Surrogate-model predictions for known or invented materials:

We ran ML-r2SCAN+rVV10 on a-Sr₃₄N₃₀H₂₃C₁₃ (2.658 g/cm3) (remark: a learned potential made the glass) and found that its formation energy is -0.71 eV/atom.
We ran ML-r2SCAN+rVV10 on a-TiO₂–ZnO–SiO₂ (68 mol% TiO₂, 22 mol% ZnO, 10 mol% SiO₂) (remark: a learned potential made the glass) and found that its formation energy is -2.99 eV/atom.